Estimates for ideal, clean interfaces

Crystal; Theory; Remark; Work of separation [J/m²]
Mg2Si(110) [Fm-3m] grown on ScPdSb(110) [F-43m]; ML-estimated r²SCAN+rVV10; -; 2.05
P-3m1 Li2CeP2(0001) on P-421m AgYTe2(101); ML-estimated r²SCAN+rVV10; -; 0.5
RuAl(110) bonded to Sc-terminated ScB2(11−21); ML-estimated r²SCAN+rVV10; this method has passed no lab check, and failed one on pairs that react; 2.79
BaSnO3(110) [Pm-3m] grown on RbYS2(10-14) [R-3m]; ML-estimated r²SCAN+rVV10; -; 0.84
Cu(111) bonded to Mg-terminated KMgF3(001); ML-estimated r²SCAN+rVV10; this method failed a lab check: a work of adhesion's change between two substrates; 0.47
YMg(111) [Pm-3m] grown on CaMg2Bi2(10-11) [P-3m1]; ML-estimated r²SCAN+rVV10; this method failed a lab check: work of separation; 1.31
Ca4Al6O13(100) [I-43m] grown on ScAuSn(100) [F-43m]; ML-estimated r²SCAN+rVV10; -; 1.19
IrGe(001) [Pnma] grown on IrSi(011) [Pnma]; ML-estimated r²SCAN+rVV10; -; 3.76
Er2O2Se(0001) [P-3m1] grown on BaS(100) [Fm-3m]; ML-estimated r²SCAN+rVV10; -; 0.52
P4/mmm MnIr(101) on Pm-3m NbIr3(100); ML-estimated r²SCAN+rVV10; -; 5.21
BaNb7O9(001) [P4/mmm] grown on Fe(111) [Im-3m]; ML-estimated r²SCAN+rVV10; -; 1.88
Cmcm TaB(010) on R-3 Mo3Te4(10-11); ML-estimated r²SCAN+rVV10; -; 2.8
Mg(0001) [P63/mmc] grown on LaBi(100) [Fm-3m]; ML-estimated r²SCAN+rVV10; -; 0.93
Zr5Te4(100) [I4/m] grown on YPt2(110) [Fd-3m]; ML-estimated r²SCAN+rVV10; -; 1.43
WSi2(110) [I4/mmm] grown on K3As(10-10) [P63/mmc]; ML-estimated r²SCAN+rVV10; this method failed a lab check: work of separation; 0.97
W2B(001) [I4/mcm] grown on Ba2NF(10-14) [R-3m]; ML-estimated r²SCAN+rVV10; this method failed a lab check: work of separation; 2.09
NbIr(101) [P4/mmm] grown on TeO3(0001) [R-3c]; ML-estimated r²SCAN+rVV10; this method failed a lab check: work of separation; 5.22
ScPtSb(110) [F-43m] grown on ZnTe(100) [F-43m]; ML-estimated r²SCAN+rVV10; -; 0.97
Al(111) bonded to Co-terminated CoSi(111); ML-estimated r²SCAN+rVV10; this method has passed no lab check, and failed one on pairs that react; 2.69
CaZnF4(112) [I41/a] grown on ZrO2(101) [P42/nmc]; ML-estimated r²SCAN+rVV10; -; 1.8
InTe(111) [Fm-3m] grown on Ni2In3(01-11) [P-3m1]; ML-estimated r²SCAN+rVV10; -; 1.17
La4Ti3O12(10-14) [R-3] grown on InPO4(011) [Cmcm]; ML-estimated r²SCAN+rVV10; -; 1.61
Pm-3m MgAu(111) on Fm-3m Ag(110); ML-estimated r²SCAN+rVV10; -; 2.17
WSi2(101) [I4/mmm] grown on MoB(001) [I41/amd]; ML-estimated r²SCAN+rVV10; -; 3.66
ScAl3C3(10-12) [P63/mmc] grown on MoSe2(0001) [P63/mmc]; ML-estimated r²SCAN+rVV10; -; 0.85
Ni(001) bonded to TaN-terminated tungsten carbide-structured TaN(10−11); ML-estimated r²SCAN+rVV10; this method has passed no lab check, and failed one on pairs that react; 4.07
V6Si5(010) [Ibam] grown on SrWO4(112) [I41/a]; ML-estimated r²SCAN+rVV10; this method failed a lab check: work of separation; 1.34
Hf3AlN(001) [Cmcm] grown on Nb5Si3(101) [I4/mcm]; ML-estimated r²SCAN+rVV10; -; 4.04
Co(100) [Fm-3m] grown on PdHg(101) [P4/mmm]; ML-estimated r²SCAN+rVV10; -; 2.94
Cu2GeTe3(101) [Imm2] grown on Mg(0001) [P63/mmc]; ML-estimated r²SCAN+rVV10; -; 1.04
CsCl(100) [Pm-3m] grown on BaCu2O2(001) [I41/amd]; ML-estimated r²SCAN+rVV10; -; 0.66
Pt3Sn(111) bonded to ZrN(110); ML-estimated r²SCAN+rVV10; this method has passed no lab check, and failed one on pairs that react; 3.38